ScAg on top of AlGaN$_2$(000-1)
functional: ML-r2SCAN with HSE06 band edges
remark: this method failed a lab check
electron barrier: 1.28 eV

MgO(100)/AlAs(111)A interface
functional: ML-r2SCAN+rVV10 with HSE06 band edges
valence offset (film less substrate): -3.55 eV

CrB$_4$(100)/CdTe(110) stack
functional: ML-r2SCAN+rVV10 with HSE06 band edges
remark: this method failed a lab check
electron barrier: 0.15 eV

Y$_6$AgBi$_8$Sb (space group P4mm)
functional: ML-r2SCAN+rVV10
predicted band gap: 0.00 eV

Ta$_2$O$_5$ (space group Cmcm)
functional: ML-r²SCAN
predicted band gap: 3.76 eV

RhBi on top of 4H-SiC(0001)
functional: ML-r2SCAN with HSE06 band edges
remark: this method failed a lab check
electron barrier: 1.31 eV

Hf$_2$Nb (space group P-3m1), (0001) face
functional: ML-r²SCAN
work function: 3.53 eV

PtTl on top of amorphous HfSiO$_4$
functional: ML-r²SCAN
remark: a learned potential made the glass
unrelaxed work of separation: 0.27 J/m²

a-Ga$_8$Ge$_6$S$_{86}$
functional: an ML model of a learned potential
density: 2.25 g/cm³

a-Sn$_{0.82}$Si$_{0.12}$W$_{0.06}$O$_{2.06}$
functional: ML-r2SCAN+rVV10
remark: a learned potential made the glass
Young's modulus: 110 GPa

a-As$_{26}$Se$_{26}$Si$_{48}$
functional: ML-r²SCAN
remark: a learned potential made the glass
static dielectric constant: 10.4

ScAl6Si2 (space group P-62m), (10-10) surface
functional: ML-RPBE
adsorption energy of H by RPBE: -0.15 eV

Al$_2$O(TeO$_3$)$_2$ (space group P-3m1)
functional: ML-r2SCAN+U
formation energy: -2.07 eV per atom

Pd$_5$Cu$_4$Au (space group P4/mmm)
functional: ML-r²SCAN
plasma frequency: 5.73 eV

Li$_2$HgS$_2$ (space group C2/m), antisite S on the Hg sublattice ($\mathrm{S_{Hg}}$)
functional: ML-r2SCAN with HSE06 band edges
remark: further charges may be stable
transition level above valence band (+1/0): 0.78 eV

Tl3YS3 (space group P213)
functional: ML-r²SCAN
formation energy: -1.10 eV per atom

Tl4SrTeSe2 (space group P2/c)
functional: ML-r2SCAN+rVV10
remark: without LO-TO splitting
highest zone-center phonon frequency: 133 cm⁻¹

amorphous As69Sr31 oxynitride with 8% N
functional: ML-r²SCAN
remark: a learned potential made the glass
formation energy: -2.15 eV/atom

K$_2$CrSe$_3$ (space group C2/c)
functional: ML-HSE06
predicted band gap: 0.23 eV

LiMgGaP$_2$ (space group P1)
functional: ML-r²SCAN
electronic permittivity: 7.77

Hf3Pt (space group P-6m2), (10-12) surface
functional: ML-r²SCAN
surface energy: 1.91 J/m²

Sn$_8$Ge$_7$MoF$_{48}$ (space group Fmmm)
functional: ML-r²SCAN
mean electron effective mass: 8.2 electron masses

CuBi (space group P4/mmm), Bi and Cu on each other's sites, charge: 0
functional: ML-r²SCAN
energy to exchange two nearby atoms: 1.79 eV

AgZn$_2$AlSe$_4$ (space group I-42m), (001) face
functional: ML-r²SCAN
ionization potential: 5.76 eV

FePt(001)/BaMg$_2$Sb$_2$(10-11) stack
functional: ML-r2SCAN+rVV10
remark: this method failed a lab check
work of separation: 1.66 J/m²

Pmn21 WTe2(001) on F-43m SiGe(110)
functional: ML-r2SCAN+rVV10
remark: this method failed a lab check
work of separation: 0.37 J/m²

Zn(BrO$_3$)$_2$ (space group P-1), (01-2) face
functional: ML-PBEsol
ionization potential: 7.48 eV

Zr$_5$In (space group Cmmm), Zr vacancy diffusion, path: the easiest
functional: ML-r2SCAN on a learned potential's paths
migration barrier: 0.57 eV

Mg$_2$Pd$_8$Pt$_3$ (space group P-1)
functional: ML-r²SCAN
plasma frequency: 3.15 eV

a-Ga$_{16}$Ge$_{24}$Se$_{52}$Si$_8$
functional: ML-HSE06
remark: a learned potential made the glass
predicted gap without tail states: 2.10 eV

RbCu$_2$OsBr$_8$ (space group P-1)
functional: ML-r2SCAN+rVV10
mean electron effective mass: 5.2 electron masses

Rb$_4$Mg$_3$H$_{10}$ (space group Cmce), H-site vacancy ($\mathrm{V_{H}}$)
functional: ML-r2SCAN with HSE06 band edges
remark: further charges may be stable
transition level above valence band (+1/0): 2.86 eV